A fitted model's guesses for materials that may not exist (not calculations).

Cu2GaBTe4 (space group I-4), Te and B on each other's sites, charge: 0 by ML-r2SCAN+rVV10 => close anti-site pair energy 3.7 eV